Co5 P2 Si1 (Pbam), (010)-oriented surface; ML-r²SCAN; γ<sub>surf</sub> 1.80 J/m^2
Mg3Au6Co (P21/m), (20-1) surface; ML-r²SCAN; γ<sub>surf</sub> 0.98 J/m^2
Ru1 Si3 Th5 (C2/m), (111)-oriented surface; ML-r2SCAN+rVV10; γ<sub>surf</sub> 1.46 J/m^2
Al3 Au5 (C2/m), (11-1)-oriented surface; ML-r²SCAN; γ<sub>surf</sub> 0.88 J/m^2
Ga3 O6 Ti1 (P6<sub>3</sub>cm), (11-20)-oriented surface; ML-r²SCAN; γ<sub>surf</sub> 0.92 J/m^2
Be3 F8 Li1 N1 O1 (R3), (10-17)-oriented surface; ML-r²SCAN; γ<sub>surf</sub> 0.29 J/m^2
Co3 Mg4 V1 (I4/mmm), (001)-oriented surface; ML-r²SCAN; γ<sub>surf</sub> 0.83 J/m^2
B1 Ga1 Ti1 (Imm2), (010)-oriented surface; ML-GGA-PBEsol; γ<sub>surf</sub> 1.41 J/m^2
BaSi7P10 (Pa-3), (210) surface; ML-r2SCAN+rVV10; γ<sub>surf</sub> 0.95 J/m^2
Al1 P1 S3 Se1 (P1), (-243)-oriented surface; ML-r²SCAN; γ<sub>surf</sub> 0.37 J/m^2
Tl2OP (P63/mmc), (10-10) surface; ML-r²SCAN; γ<sub>surf</sub> 0.18 J/m^2
Li1 Nd1 O6 V2 (Cmmm), (100)-oriented surface; ML-r²SCAN; γ<sub>surf</sub> 1.07 J/m^2
Ag5 Ga4 Sr2 (Fmmm), (111)-oriented surface; ML-r²SCAN; γ<sub>surf</sub> 0.80 J/m^2
Al2CO (I-42d), (101) surface; ML-r²SCAN; γ<sub>surf</sub> 2.30 J/m^2
In7 Ir1 O48 Y24 (P1), (11-1)-oriented surface; ML-r²SCAN; γ<sub>surf</sub> 1.09 J/m^2
Fe3Pt4Ge (Cmmm), (100) surface; ML-r²SCAN; γ<sub>surf</sub> 1.75 J/m^2
Co2 Fe3 Ga3 (R3m), (11-20)-oriented surface; ML-r²SCAN; γ<sub>surf</sub> 1.65 J/m^2
Ac4Sb3F3 (Cm), (010) surface; ML-r²SCAN; γ<sub>surf</sub> 0.75 J/m^2
Ho1 O1 P1 Zn1 (P6<sub>3</sub>mc), (10-10)-oriented surface; ML-r2SCAN+rVV10; γ<sub>surf</sub> 1.09 J/m^2
Cu5SiPt10Au3N (P4/mmm), (001) surface; ML-r²SCAN; γ<sub>surf</sub> 1.08 J/m^2
ordered Ge<sub>0.5</sub>Si<sub>0.5</sub>Fe<sub>3</sub> (Pm-3), (111)-oriented surface; ML-r²SCAN; γ<sub>surf</sub> 1.97 J/m^2
At1 Cd1 Sb1 (P2<sub>1</sub>/m), (10-2)-oriented surface; ML-r2SCAN+rVV10; γ<sub>surf</sub> 0.26 J/m^2
Mn1 Ni1 Si2 Y1 (I-4m2), (102)-oriented surface; ML-GGA-PBEsol; γ<sub>surf</sub> 1.91 J/m^2
N1 Sn1 Zr4 (Imma), (110)-oriented surface; ML-GGA-PBEsol; γ<sub>surf</sub> 1.61 J/m^2